Read every value below as a machine-learned estimate of what the stated method would give, not as a calculation or measurement. Some random noise has been added.

Density functional theory with ML-predicted DFT-HSE06 puts the neutral-interstitial binding energy for the defect in α-Ge made by adding a single vanadium interstitial to a vacant site bordered by three Bi in substitutional positions at about 1.48 eV.
With exchange and correlation described by ML-predicted DFT-HSE06, the pair binding energy for neutral pair from neutral constituents (isolated defects minus complex) for a Br–Sr defect pair (Br_Ge–Sr_Ge) in diamond-cubic Ge is 3.3 eV.
For the dopant-decorated vacancy MgTe2V in α-Ge, the total binding energy (neutral cluster relative to all its separate neutral parts, positive if bound) expected from ML-predicted DFT-HSE06 is 6.7 eV.
The ML-predicted DFT-HSE06 data give the trap binding energy (last interstitial only, all species neutral, positive if trapped) for a single Al interstitial attached to a monovacancy with two Se substituted in its first shell in diamond cubic elemental silicon (No. 227) as 3.7 eV.
ML-predicted DFT-HSE06 total vacancy-dopant binding energy for a vacant site bordered by three Sn and one Sb in substitutional positions in diamond-cubic Ge (Fd-3m) (remark: all defects neutral): about 3.53 eV.
The binding energy (positive if they attract) (between neutral defects) that ML-predicted DFT-HSE06 assigns to the O(Si)–S(i) center in zinc-blende Si0.5Ge0.5 (an ordered alloy) is about 2.0 eV.
Modelling Ba on Si's site next to interstitial Ta in zinc-blende SiGe (F-43m, an ordered alloy) with ML-predicted DFT-HSE06, one finds that the E_bind (positive = bound) for neutral pair from neutral constituents is about 2.3 eV.
For one Mo atom in an interstitial position attached to a vacant site bordered by two Te in substitutional positions in diamond-cubic germanium (Fd-3m), we find the ML-predicted DFT-HSE06 trapping energy (energy released when the neutral cluster binds one more neutral interstitial) to be about 1.8 eV.
With exchange and correlation described by ML-predicted DFT-HSE06, the complex binding energy (neutral pair from neutral constituents, energy released on pairing) for interstitial Li next to interstitial Mn in diamond cubic silicon (Fd-3m) is about 1.1 eV.
For interstitial B next to interstitial Ru in diamond cubic Si (Fd-3m), we find the ML-predicted DFT-HSE06 binding energy (positive if they attract) (between neutral defects) to be 1.83 eV.
The binding energy (positive if they attract) (between neutral defects) for the Hf-Li pair (HfSi–LiSi) in silicon (Si), according to ML-predicted DFT-HSE06, is 2.88 eV.
In the case of N in an interstitial position neighboring C at a substitutional site in diamond-cubic germanium, the binding energy (isolated defects minus complex) for neutral defects from ML-predicted DFT-HSE06 is 1.5 eV.
According to ML-predicted DFT-HSE06, the complex binding energy (neutral defects, isolated defects minus complex) for the palladium-copper pair (Pd(Ge)–Cu(i)) in diamond-cubic Ge equals about 1.2 eV.
